Machine-learning estimates for real and hypothetical materials.

crystal & symmetry & system & method & remark & result \\
\hline
KIn$_{6}$ & Pm$\bar{3}$m & (310) face & ML-r2SCAN meta-GGA & - & surface energy 0.4 J/m² \\
junction between β-Al$_{0.5}$In$_{0.25}$Ga$_{1.25}$O$_{3}$ and β-Ga$_{1.5}$Al$_{0.5}$O$_{3}$, strained to β-Al$_{0.25}$In$_{0.25}$Ga$_{1.5}$O$_{3}$ (010) & - & - & an ML model of a dielectric-dependent hybrid + SOC & this method failed a lab check & conduction band lineup (β-Al$_{0.5}$Ga$_{1.5}$O$_{3}$ measured from β-Al$_{0.5}$In$_{0.25}$Ga$_{1.25}$O$_{3}$) 0.2 eV \\
junction between Pb$_{0.5}$Ba$_{0.5}$TiO$_{3}$ and LaLuO$_{3}$, strained to SrHfO$_{3}$ (001) & - & - & an ML model of a dielectric-dependent hybrid + SOC & this method failed a lab check & valence band lineup (Ba$_{0.5}$Pb$_{0.5}$TiO$_{3}$ measured from LaLuO$_{3}$) 0.4 eV \\
ML WSSe (S side down)/TaN(100) interface & - & - & ML-r2SCAN+rVV10 & - & work per unit area to rigidly separate the interface 1.5 J/m² \\
amorphous Zr56Ga36Ni8 oxide & - & - & ML-r2SCAN with HSE06's shift & a learned potential made the glass; this method failed a lab check & predicted Tauc band gap 4.9 eV \\
Tl$_{4}$La$_{3}$CeS$_{8}$ & R$\bar{3}$m & - & ML-r2SCAN+rVV10 & without LO-TO splitting & ω$_{max}$(Γ) 257 cm⁻¹ \\
Zn$_{30}$Sn$_{2}$BiPd$_{2}$Rh$_{3}$ & Pbam & - & ML-r2SCAN meta-GGA & - & bulk resistivity at room temperature 30 μΩ·cm \\
Sc$_{3}$Fe$_{3}$C$_{2}$O$_{2}$F$_{20}$ & P$\bar{1}$ & - & ML-DD-RSH-CAM with spin-orbit coupling & - & predicted VBM–CBM gap 5.8 eV \\
ordered CdSe$_{0.25}$S$_{0.75}$ & I$\bar{4}$2m & - & ML-GW (G0W0 from r2SCAN) & - & predicted VBM–CBM gap 2.2 eV \\
Ag2S2O5 & P1 & - & ML-r2SCAN+rVV10 & - & predicted VBM–CBM gap 2.2 eV \\
amorphous Se-Li-Sb (13 at.% Li and 9 at.% Sb, balance Se) & - & - & ML-r2SCAN+rVV10 & a learned potential made the glass & per-atom formation energy -0.1 eV atom⁻¹ \\
Na$_{9}$RhSi$_{6}$O$_{18}$ & R3c & - & ML-r2SCAN+rVV10 & - & electron effective mass 3 m_0 \\